YCoB4 in Pbam, #55; ML-r2SCAN meta-GGA; heat capacity per unit mass at constant volume and 298 K: 0.519 J g⁻¹ K⁻¹
Cs2Pr2TiS6 in C2/m; ML-r2SCAN+rVV10; average volume per atom: 30.4 Å³ per atom
CaSrPd5Ge2 in P4/mmm; ML-r2SCAN meta-GGA; modulus of hydrostatic compression: 91 GPa
KCd2InSe4 in Pmn21, #31, Na substituting for Cd (Na(Cd)); ML-r2SCAN, against HSE06's band edges; deepest defect level measured from the nearest band edge: 0.52 eV
HoPt2Sb2 in P4/nmm, #129, (101) surface plane; ML-r2SCAN meta-GGA; half the trace of the surface stress tensor (tensile positive): 1.88 N/m
SrMgAu2Sn in I-4m2, #119; ML-r2SCAN meta-GGA; AU: 0.43
LaYNiCo in Amm2, #38; ML-r2SCAN meta-GGA; C44: 24.3 GPa
V2TiIr3 in Cmmm, #65; ML-r2SCAN meta-GGA; longitudinal speed of sound: 5.46 km/s